Approximate values from a learned model for real and hypothetical materials

With ML-r2SCAN+rVV10, we obtain for arsenene monolayer supported on VTe2 an unrelaxed work of separation W_sep of 0.26 J m⁻².

With ML-r2SCAN+rVV10, we obtain for monolayer HfS2 on Ta(111) an unrelaxed work of separation W_sep of 2.43 J m⁻².

With ML-r2SCAN+rVV10, we obtain for monolayer WS2 on Sc(10-10) an unrelaxed work of separation W_sep of 2.11 J m⁻².

With ML-r2SCAN+rVV10, we obtain for ZrS2 monolayer supported on Mg(10-10) an unrelaxed work of separation W_sep of 1.13 J m⁻².

Calculations on monolayer phosphorene on AuAl2(111) with ML-r2SCAN+rVV10 yield an unrelaxed work of separation W_sep of 1.03 J m⁻².

With ML-r2SCAN+rVV10, we obtain for WS2 monolayer supported on IrO2(110) an unrelaxed work of separation W_sep of 0.55 J m⁻².

Calculations on GaSe monolayer supported on Td-WTe2 with ML-r2SCAN+rVV10 yield an unrelaxed work of separation W_sep of 0.23 J m⁻².

Calculations on PbI2 monolayer supported on Hf(10-10) with ML-r2SCAN+rVV10 yield an unrelaxed work of separation W_sep of 2.35 J m⁻².

Calculations on TiS3 monolayer supported on Al(110) with ML-r2SCAN+rVV10 yield an unrelaxed work of separation W_sep of 2.09 J m⁻².

With ML-r2SCAN+rVV10, we obtain for BiOBr monolayer supported on TaS2 an unrelaxed work of separation W_sep of 0.23 J m⁻².

Calculations on MoSe2 monolayer supported on Tl(0001) with ML-r2SCAN+rVV10 yield an unrelaxed work of separation W_sep of 0.48 J m⁻².

Calculations on monolayer SnSe2 on RuO2(110) with ML-r2SCAN+rVV10 yield an unrelaxed work of separation W_sep of 0.38 J m⁻².

Calculations on GaTe monolayer supported on Ni(111) with ML-r2SCAN+rVV10 yield an unrelaxed work of separation W_sep of 1.14 J m⁻².

Calculations on MoSi2N4 monolayer supported on CoSi2(111) with ML-r2SCAN+rVV10 yield an unrelaxed work of separation W_sep of 0.34 J m⁻².

Calculations on TiS3 monolayer supported on Ta(110) with ML-r2SCAN+rVV10 yield an unrelaxed work of separation W_sep of 6.40 J m⁻².

Calculations on monolayer WSe2 on TiSe2 with ML-r2SCAN+rVV10 yield an unrelaxed work of separation W_sep of 0.29 J m⁻².

With ML-r2SCAN+rVV10, we obtain for GeS monolayer supported on PtTe2 an unrelaxed work of separation W_sep of 0.33 J m⁻².

Calculations on monolayer antimonene on NiSi2(110) with ML-r2SCAN+rVV10 yield an unrelaxed work of separation W_sep of 0.64 J m⁻².

With ML-r2SCAN+rVV10, we obtain for monolayer WSi2N4 on 1T-TaSe2 an unrelaxed work of separation W_sep of 0.31 J m⁻².

Calculations on monolayer BiOBr on ZrTe2 with ML-r2SCAN+rVV10 yield an unrelaxed work of separation W_sep of 0.21 J m⁻².

With ML-r2SCAN+rVV10, we obtain for monolayer BiOI on Au(111) an unrelaxed work of separation W_sep of 0.43 J m⁻².

Calculations on GaS monolayer supported on NbC(100) with ML-r2SCAN+rVV10 yield an unrelaxed work of separation W_sep of 0.63 J m⁻².

With ML-r2SCAN+rVV10, we obtain for MoSSe monolayer (Se side down) supported on Au(111) an unrelaxed work of separation W_sep of 0.63 J m⁻².

With ML-r2SCAN+rVV10, we obtain for GaTe monolayer supported on HfN(100) an unrelaxed work of separation W_sep of 1.22 J m⁻².